* MgS/ZnTe0.1875S0.8125 heterostructure on a (001) ZnSe substrate: ML-HSE06 with spin–orbit coupling (remark: this method failed a lab check) valence-band edge of the first layer above that of the second layer -1.77 eV